Approximate values from a learned model for possibly hypothetical materials (not first-principles results).

With ML-r²SCAN with HSE06's shift, we obtain for a-ZrHfPON (19 at.% Zr, 16.4 at.% Hf, 1.9 at.% P, 37 at.% O and 25.7 at.% N) (remark: a learned potential made the glass; this method failed a lab check) a predicted Tauc bandgap Eg of 3.27 eV. Calculations on amorphous silicon scandium titanium aluminum oxide (Sc/(Si+Sc+Ti+Al) = 0.24, Ti/(Si+Sc+Ti+Al) = 0.11, Al/(Si+Sc+Ti+Al) = 0.11) with ML-DFT-r2SCAN (remark: a learned potential made the glass) yield an E_form of -3.12 eV per atom. With ML-vdW-DF3-opt2, we obtain for HfNb3S8 [P-6m2] an enthalpy of formation of -1.21 eV per atom. With ML-r²SCAN+rVV10, we obtain for monolayer BiOCl on Ir(111) a work of separation without relaxation of 0.43 J/m². Calculations on CuAlTe2(110) (I-42d) deposited on BaSiF6(10-10) (R-3m) with ML-r²SCAN+rVV10 (remark: this method failed a lab check) yield a work per unit area to separate the interface into two free surfaces of 0.31 J/m². Calculations on the Cr_Cu defect in Cu2CaS2 [P-3m1] with ML-DD-RSH-CAM (remark: further charges may be stable) yield a (+/0) defect level above the top of the valence band of 1.46 eV. With ML-DFT-r2SCAN, we obtain for Fe in dilute solid solution in fcc Ga an E_sol relative to the pure solute element of 0.26 eV. Calculations on Bi8CoV4EuTe5O40 [P-1] with ML-r²SCAN+U yield a modulus of rigidity (G) of 49.0 GPa.